Estimated by a model fitted to DFT

Crystal	Theory	Remark	Work of separation [J m⁻²]
film of monoclinic CuAl(10-1) on tetragonal PrOCl(001)	estimated r²SCAN+rVV10	this method failed a lab check: work of separation	0.45
film of orthorhombic Ru4Si3(001) on orthorhombic In4Se3(100)	estimated r²SCAN+rVV10	this method failed a lab check: work of separation	1.82
P213 PtAl(100) on P4/mmm K2PdCl4(001)	estimated r²SCAN+rVV10	this method failed a lab check: work of separation	0.91
film of cubic ThN(100) on chalcopyrite MgGeP2(001)	estimated r²SCAN+rVV10	this method failed a lab check: work of separation	1.79
P-3m1 Sb2Te(0001) on Fm-3m CoSi2(111)	estimated r²SCAN+rVV10	-	0.83
F-43m ZnS(111)A on Fm-3m ThO2(111)	estimated r²SCAN+rVV10	-	0.72
film of orthorhombic LaOS(111) on cubic AgBr(110)	estimated r²SCAN+rVV10	-	0.69
film of bcc Mo(110) on hexagonal Nb4AlC3(0001)	estimated r²SCAN+rVV10	-	5.04
R3m BaTiO3(11-20) on P-4m2 HgCdTe2(100) [zincblende (110)]	estimated r²SCAN+rVV10	-	0.43
film of rhombohedral KErS2(10-14) on tetragonal BaHfN2(001)	estimated r²SCAN+rVV10	-	1
C2/m Ni3Sn4(100) on P63/mmc TlInS2(0001)	estimated r²SCAN+rVV10	this method failed a lab check: work of separation	0.95
film of B2 YAg(110) on antifluorite Na2Te(110)	estimated r²SCAN+rVV10	this method failed a lab check: work of separation	1.08